Formula & Symmetry & Theory & Electrical resistivity at 300 K [μΩ·cm] \\
\hline
Ca6SiN2 & C2/m, monoclinic & ML-r²SCAN & 39.2 \\